Task: estimate the ML-r2SCAN+rVV10 result for a P-31c Ti3O(0001)/I41/amd ThCl4(100) junction (remark: this method failed a lab check).
Answer: work of separation 1.20 J/m²

Task: estimate the ML-r2SCAN+rVV10 result for P6222 TaGe2(0001) on I-42d ZnSnAs2(110) (remark: this method failed a lab check).
Answer: work of separation 1.56 J/m²

Task: estimate the ML-r2SCAN+rVV10 result for a Fm-3m LiCl(100)/F-43m BeTe(110) junction (remark: this method failed a lab check).
Answer: work of separation 0.15 J/m²

Task: estimate the ML-r2SCAN+rVV10 result for a Fm-3m Ag(110)/P-31m BaSb2O6(10-12) junction (remark: this method failed a lab check).
Answer: work of separation 1.07 J/m²